{"formula": "(100) RuRhPr surface", "sg": "I23", "xc": "ML-RPBE", "CH3 adsorption energy using the revised PBE functional of Hammer, Hansen and Nørskov [eV]": 0.4}
{"formula": "(11-2) Ac5Te7 surface", "sg": "C2/m", "xc": "ML-RPBE", "Ead of H using RPBE [eV]": -0.1}
{"formula": "(11-21) Na2B3C3 surface", "sg": "P63/mcm", "xc": "ML-RPBE", "OH adsorption energy using the revised PBE functional of Hammer, Hansen and Nørskov [eV]": -1.2}
{"formula": "(11-20) Nb4GeC2As surface", "sg": "P-6m2", "xc": "ML-r2SCAN", "r²SCAN adsorption energy of H [eV]": -0.7}